| crystal | symmetry | system | method | result |
|---|---|---|---|---|
| orthorhombic La2GeBi | Cmcm | - | ML-r2SCAN+rVV10 | elastic constant (C13) 41 GPa |
| Mg3B4N6 | P-3m1 | - | ML-DFT-r2SCAN | predicted least direct gap 2.9 eV |
| orthorhombic Rh6Mg5Si | Immm | - | ML-DFT-r2SCAN | permittivity at 633 nm (ε1) -4 |
| trigonal In6PdBa2 | P-3m1 | - | ML-DFT-r2SCAN | formation energy with spin-orbit coupling -0.5 eV/atom |
| orthorhombic InBa3P3 | Pnma | - | ML-r2SCAN+rVV10 and r2SCAN | hole polaron mass 0.8 m_e |
| orthorhombic LaSbO3 | Imma | - | ML-DFT-r2SCAN | highest polar longitudinal frequency 639 cm-1 |
| tetragonal Al4RhSc5 | P4/mmm | - | ML-DFT-r2SCAN | resistivity times mean free path along best axis 18 ×10⁻¹⁶ Ω m² |
| orthorhombic PdBa2Ge | Cmcm | - | ML-DFT-r2SCAN | daylight through a 10 nm film 36 % |
| BaY2Sb2S7 | R-3m | - | ML-DFT-r2SCAN | hole polaron binding 60 meV |
| orthorhombic RhCuBa2N2 | Pmmm | - | ML-DFT-r2SCAN | transverse sound speed 2.5 km/s |
| Ba2Sc2O5 | Pbam | (100) surface | ML-DFT-r2SCAN | tensile surface stress averaged over directions 0.9 N/m |
| HfIrIn2 | Cmcm | - | ML-DFT-r2SCAN | interband ε2 (3 eV) 16 |